Machine-learning estimates, not calculations

* Ca (111) deposited on RuSi (110): surrogate r2SCAN+rVV10 (remark: this method has passed no lab check, and failed one on pairs that react) work of separation 2.21 J/m²
* Pnma PdGe(011) on Pnma PtSi(100): surrogate r2SCAN+rVV10 work of separation 2.82 J/m²
* film of tetragonal Y2Ge2O7 (001) on tetragonal K2PdCl4 (001): surrogate r2SCAN+rVV10 work of separation 1.02 J/m²
* film of tetragonal TaO2 (100) on orthorhombic Cu2GeTe3 (010): surrogate r2SCAN+rVV10 work of separation 0.28 J/m²
* film of monoclinic Pd7Se2 (001) on TiO2 (100) (P4_2/mnm): surrogate r2SCAN+rVV10 (remark: this method failed a lab check: work of separation) work of separation 0.7 J/m²
* film of orthorhombic Sr2Ge (001) on tetragonal Sr2TiO4 (001): surrogate r2SCAN+rVV10 work of separation 0.66 J/m²
* P63/mmc Zn(10-10) on I41/amd CaCrO4(100): surrogate r2SCAN+rVV10 (remark: this method failed a lab check: work of separation) work of separation 0.55 J/m²
* film of rutile IrO2 (100) on orthorhombic GeS (100): surrogate r2SCAN+rVV10 (remark: this method failed a lab check: work of separation) work of separation 1.68 J/m²
* Cd (0001) deposited on MoO2 (010): surrogate r2SCAN+rVV10 (remark: this method has passed no lab check, and failed one on pairs that react) work of separation 0.65 J/m²
* film of cubic PrB6 (111) on cubic LaB6 (111): surrogate r2SCAN+rVV10 work of separation 2.91 J/m²
* film of fcc Au (110) on AlB2-type YSi2 (11-20): surrogate r2SCAN+rVV10 work of separation 2.24 J/m²
* film of NaCl-type TbTe (100) on cubic LaNi2 (111): surrogate r2SCAN+rVV10 work of separation 1.4 J/m²